These calculated values have been blurred a little, so none is exact.

For the valence offset (film less substrate) for hexagonal WSe2(0001)/orthorhombic Au2O3(100), the approximate r²SCAN+rVV10 with HSE06 band edges value is about 1.73 eV.
The approximate HSE prediction for the transition level above valence band (0/-1) of a Ge dopant on a Si site paired with a Ti dopant on a Si site (GeSi–TiSi) in 4H-silicon carbide (P6_3mc, hexagonal) is about 2.5 eV.
Approximate PBE0 transition level above valence band (+2/+1) for Al on Zr's site next to Si on Hf's site in HfZrO4 (Pc, an ordered alloy) (remark: the host may rearrange around Al_Zr–Si_Hf(+1); the host may rearrange around Al_Zr–Si_Hf(+2)): 1.24 eV.
Our approximate r²SCAN+rVV10 with HSE06 band edges estimate of the electron barrier from the lower sheet into the upper for PtSeS on PtTeS is 0.8 eV.
Evaluating the conduction offset (film less substrate) for cubic HfO2(111)/rhombohedral Bi2Se3(0001) with approximate r²SCAN+rVV10 with HSE06 band edges gives about 3.69 eV.
Within approximate r²SCAN, the energy relative to the main interface site (in place of Ge, in the first atomic layer of Si0.5Ge0.5) for Pb_Ge or Pb_Si at the Si0.5Ge0.5/Ge(001) heterointerface (1.55·10¹⁴ at./cm²) (remark: the alloy is an ordered stand-in) comes to about 0.0 eV.
Approximate HSE | a Sn dopant on a Ga site paired with a Ga vacancy defect (SnGa–VGa) in monoclinic IGZO (P2/m, monoclinic, ordered alloy) (remark: the host may rearrange around v_Ga(0); v_Ga can rearrange into a lower defect) | binding energy (positive if they attract) (between neutral defects) | 2.15 eV
Approximate r²SCAN (VASP, on a learned potential's structure, coarse mesh) segregation energy per defect for a Σ11(113) grain boundary in molybdenum with boron occupying interstitial position 1: -3.50 eV.
In the case of the Ge/Si(110) heterostructure with an interfacial Ge or Si atom replaced by P (1.59·10¹⁴ at./cm²), the segregation energy (from the interior of Ge) from approximate HSE is about -0.06 eV.
For a system consisting of a Mg dopant on an Al site paired with a Zr dopant on an Al site (MgAl–ZrAl) in corundum (aluminium oxide), the approximate PBE0 transition level above valence band (-1/-2) is about 7.95 eV.
For orthorhombic LiB3O5(210)/orthorhombic ZnGeN2(010), the valence offset (film less substrate) at the approximate r²SCAN+rVV10 with HSE06 band edges level of theory is about -1.8 eV.
Note that the approximate r²SCAN unrelaxed work of separation for largely disordered Be3Ta in contact with a-HfO2, interfacial oxygen 2 nm⁻² (remark: a learned potential made the glass) is about 3.99 J/m².
System: an O dopant on a F site paired with a H interstitial (O_F–H_i) in α-calcium fluoride; functional: approximate PBE0; transition level above valence band (+1/0): 2.16 eV.
